{"formula": "Au₃Cu/β-Ga₂O₃ (100)", "xc": "ML-r2SCAN with HSE06 band edges", "remark": "this method failed a lab check", "Schottky barrier to the conduction band [eV]": 0.82}
{"formula": "Sn/α-Ga₂O₃ (0001)", "xc": "ML-r2SCAN with HSE06 band edges", "remark": "this method failed a lab check", "Schottky barrier to the conduction band [eV]": 1.38}
{"formula": "Ni₂B/AlSb (110)", "xc": "ML-r2SCAN with HSE06 band edges", "remark": "this method failed a lab check", "Schottky barrier to the conduction band [eV]": 0.87}
{"formula": "IrGa/Si (100)", "xc": "ML-r2SCAN with HSE06 band edges", "remark": "this method failed a lab check", "Schottky barrier to the conduction band [eV]": 0.64}
{"formula": "ErPt2 on diamond(110)", "xc": "ML-r2SCAN with HSE06 band edges", "remark": "this method failed a lab check; 4f levels left out", "Schottky barrier to the conduction band [eV]": 4.12}
{"formula": "V₃B₂/β-Ga₂O₃ (100)", "xc": "ML-r2SCAN with HSE06 band edges", "remark": "this method failed a lab check", "Schottky barrier to the conduction band [eV]": 0.18}
{"formula": "Tl/6H-SiC (0001̄)", "xc": "ML-r2SCAN with HSE06 band edges", "remark": "this method failed a lab check", "Schottky barrier to the conduction band [eV]": 2.14}
{"formula": "MoN on InAlAs2(001)", "xc": "ML-r2SCAN with HSE06 band edges", "remark": "this method failed a lab check", "Schottky barrier to the conduction band [eV]": 0.61}